These notes report only estimates from a machine-learned model of what the named methods would give, not calculations or measurements. Some random noise has been added.

Method: ML-estimated r2SCAN+rVV10; property: work of separation; structure: a film of Bi(0001) on MgB-ended aluminium diboride-type MgB2(10-14) with 5.8e14 atoms/cm² of Mg at the interface (remark: this method has passed no lab check, and failed one on pairs that react); value: 1.1 J/m².
For a substitutional B atom at the plane of contact between Lu and Si(111) (remark: an idealized interface), the ML-estimated r2SCAN interfacial segregation energy is about -0.9 eV.
Checked the ML-estimated r2SCAN+rVV10 separation energy per unit area (after relaxation, impurity kept on the side that minimizes the energy) for the Cr(110)/Ti-ended Ti5Si3(0001) (Mn5Si3 structure) junction incorporating S at an areal density of 9.1 nm^-2 (remark: this method has passed no lab check, and failed one on pairs that react) and got about 1.8 J/m².
According to ML-estimated r2SCAN+rVV10, the separation energy per unit area (after relaxation, impurity kept on the side that minimizes the energy) for SiO2(101) (α-cristobalite structure) coated with Pd(111), with Cl at a dose of 6.1e14 cm^-2 at the boundary (remark: this method failed a lab check: a work of adhesion's change between two substrates) equals about 0.6 J/m2.
The ML-estimated r2SCAN result for the solute segregation energy (energy with the dopant at its preferred interface site less that with it in the semiconductor) of Be on a host lattice site at the plane of contact between FeB4 (relaxed from COD 1512396) and Si(110) (remark: an idealized interface) is -2.0 eV.
Density functional theory with ML-estimated r2SCAN+rVV10 puts the film-substrate work of separation (including relaxation, with the impurity remaining on the surface where it is more stable) for the Al(001)-on-rutile-type TiO2(110) interface carrying F impurities at 7.3e14 cm⁻² (remark: this method failed a lab check: a work of adhesion's change between two substrates) at 1.9 J/m².
With the ML-estimated HSE06 functional, the defect binding energy (pair and separate parts all uncharged, positive means bound) for the Cr_i defect in the first coordination shell of interstitial Na in cubic BN works out to about 2.87 eV.
At the ML-estimated r2SCAN level, the segregation energy per dopant atom for the Cu_i defect at the boundary between Ge(110) and a film of Na (remark: an idealized interface) is about -0.6 eV.
For a system consisting of a layer of Cu(111) on a substrate of monoclinic tungsten trioxide-type WO3(010) with 0.45 ML of Mg sandwiched between them (remark: this method failed a lab check: a work of adhesion's change between two substrates), the ML-estimated r2SCAN+rVV10 relaxed work of separation is about 1.8 J/m2.
ML-estimated HSE06 puts the interstitial detachment energy (cost of moving the added interstitial far from the cluster, all species neutral) for the defect in Si made by adding interstitial F to the dopant-decorated vacancy C2V at about 2.78 eV.
For the Ti interstitial taken up by the Si vacancy in Si (Fd-3m), ML-estimated HSE06 gives the pair binding strength (energy by which the neutral pair lies below its separate neutral constituents) as about 3.0 eV.
ML-estimated HSE06 predicts the overall binding energy for the Sn2As2V complex in Ge (Fd-3m) (remark: all defects neutral) to be about 4.0 eV.
In the ML-estimated HSE06 description of a pair of adjacent defects in zinc-blende AlAs comprising interstitial Ti and the Li interstitial, the pair binding energy (energy of the isolated neutral defects minus that of the neutral pair) is 0.6 eV.
In the case of a substitutional Sb atom at the buried interface of Ti5Si3 (Mn5Si3 type)-covered Ge(001) (remark: an idealized interface), the best-site segregation energy from ML-estimated r2SCAN is -1.1 eV.
Evaluating the relaxed work of separation (cost per unit area of detaching the film, with the impurity on the more favourable face) for Cu(001) on TiSi-ended Mn5Si3-type Ti5Si3(0001) with 0.33 ML of H where the two meet (remark: not checked against measurements) with ML-estimated r2SCAN gives 2.0 J/m2.
